According to ML-r2SCAN, Gd3YO6 in #206 (absolute temperature 300 K) has an isotope-pure lattice thermal conductivity (LTC) of 10 W/mK.
At the ML-r2SCAN+rVV10 level, Cu3TaTe2Se2 in #35 shows a direction-averaged phonon thermal conductivity of the isotopically pure crystal at 300 K from the Boltzmann transport equation with r2SCAN of 5 W/mK.
According to ML-r2SCAN, Ca2AcTaO6 in #7 (absolute temperature 300 K) has an isotope-pure lattice thermal conductivity (LTC) of 1.6 W/mK.
At the ML-r2SCAN level, Na2Si2O5 in Ccc2 shows a direction-averaged phonon thermal conductivity of the isotopically pure crystal at 300 K from the Boltzmann transport equation with r2SCAN of 3 W/mK.